Estimates, from a fitted model

Columns: ML-estimated bandgap [electronvolts]; ML-estimated enthalpy of formation ΔH_f [eV/atom]; ML-estimated characteristic Debye temperature [kelvins]
BiTlO2 is 2.1, -1.0, 157
EuInAgS3 is 2.0, -1.2, 213
Tl4SnSe4 (space group P-421c) is 1.2, -0.41, 114
KSrV0.02P0.98O4 is 6.2, -3.0, 405
AgGa3Te5 is 1.2, -0.40, 194
Ga5Zn4CsSb2Te15 is 1.3, -0.47, 174
CaGe0.06P1.94 is 1.6, -0.9, 396
Sr0.1PrMn1.9O5 is 1.5, -2.6, 473
BaTb2(As2O7)2 is 4.6, -2.4, 370
Pb0.4Ca0.3Sr0.288Ba0.012MoO4 is 3.5, -2.3, 313
P0.04C3N0.96 is 2.3, 0.23, 452
Cu6PO5Br is 2.5, -1.1, 271
Cs2Cd3Se4 is 2.7, -1.0, 148
Ba0.44Eu0.001ICl1.559 is 2.4, -1.4, 122
BaZnGeSe3.96O0.04 (space group Ama2) is 2.5, -1.1, 201
In2B0.9Ni0.1P3O12 is 5.0, -2.4, 456
Pr4Ti(SO)4 is 1.2, -3.0, 325
Y3Se2NO is 2.5, -2.6, 311
Ge0.95Si0.05 is 0.77, -0.03, 370
BaK2S2O8 is 7.6, -2.3, 337
La2Be2Si0.96Ge0.04O7 is 6.5, -3.5, 534
Sr3N0.92O0.06B0.08Bi0.92 is 0.9, -1.1, 264
GeAs2S6 is 2.5, -0.23, 210
ScNaBP2HO9 is 6.6, -2.7, 559